Machine-learning estimates, not calculations

Task: estimate the ML-estimated hybrid DFT (HSE06) result for a complex of vanadium in an interstitial position and zirconium-site gallium in baddeleyite (ZrO2) (remark: shallow levels aren't counted).
Answer: E_CBM - E(2-/3-) 0.01 eV

Q: What does ML-predicted HSE06 give for C on Ga's site next to Mg on Ga's site in β-Ga2O3 (space group C2/m) (remark: shallow levels aren't counted)?
A: The energy of the +2/+1 transition above the valence band top is 0.24 eV.

Task: estimate the ML-predicted HSE06 result for an O atom occupying a F site beside a Mn atom occupying a Ca site in fluorite CaF2.
Answer: binding energy (positive if they attract) (between neutral defects) 0.96 eV

Task: estimate the ML-predicted r2SCAN result for P on the Ni site paired with a Ni vacancy in Ni (space group Fm-3m) (fcc).
Answer: migration barrier 1.19 eV